ML-r2SCAN+rVV10 and r2SCAN predicts that SnZnAsSb [Cc] has a frequency of the strongest IR mode of 215 cm⁻¹.
ML-r2SCAN+rVV10 and r2SCAN predicts that CH4N3Cs [Pnma] has a frequency of the strongest IR mode of 3247 cm⁻¹.